LiCdZn₇GaSe₈S₂ (P2/m) / ML-r²SCAN+rVV10 (remark: without LO-TO splitting) / highest phonon wavenumber at q = 0 (without LO–TO splitting) 393 cm-1
Sr₂Pt₇O₁₈ (P1̄) / ML-DFT (r2SCAN) (remark: without LO-TO splitting) / highest phonon wavenumber at q = 0 (without LO–TO splitting) 729 cm-1
C₆H₁₂N₂S₂ (P2₁/c) / ML-r²SCAN+rVV10 (remark: without LO-TO splitting) / highest phonon wavenumber at q = 0 (without LO–TO splitting) 3263 cm-1
Ca₃CdTe₄ (P2₁/m) / ML-DFT (r2SCAN) (remark: without LO-TO splitting) / highest phonon wavenumber at q = 0 (without LO–TO splitting) 208 cm-1
Sr2VCuSbO8 (P-1) / ML-DFT (r2SCAN) (remark: without LO-TO splitting) / highest phonon wavenumber at q = 0 (without LO–TO splitting) 852 cm-1
Ag₂MgSiS₄ (I4̄2m) / ML-DFT (r2SCAN) (remark: without LO-TO splitting) / highest phonon wavenumber at q = 0 (without LO–TO splitting) 497 cm-1
Ba2LaPt5O10 (C2/c) / ML-DFT (r2SCAN) (remark: without LO-TO splitting) / highest phonon wavenumber at q = 0 (without LO–TO splitting) 662 cm-1
Y₂SiO₄Te (Pbcm) / ML-DFT (r2SCAN) (remark: without LO-TO splitting) / highest phonon wavenumber at q = 0 (without LO–TO splitting) 955 cm-1
La₄Si₄O₁₃ (P1̄) / ML-DFT (r2SCAN) (remark: without LO-TO splitting) / highest phonon wavenumber at q = 0 (without LO–TO splitting) 1036 cm-1
Li₃AcTi₂Ta₂O₁₂ (Pn3̄) / ML-hybrid DFT (HSE06) (remark: without LO-TO splitting) / highest phonon wavenumber at q = 0 (without LO–TO splitting) 882 cm-1
Na4Ga3Ge3O12(LaH4) (P-43n) / ML-DFT (r2SCAN) (remark: without LO-TO splitting) / highest phonon wavenumber at q = 0 (without LO–TO splitting) 2224 cm-1
Co₂FePt (Fm3̄m) / ML-DFT (r2SCAN) (remark: without LO-TO splitting) / highest phonon wavenumber at q = 0 (without LO–TO splitting) 252 cm-1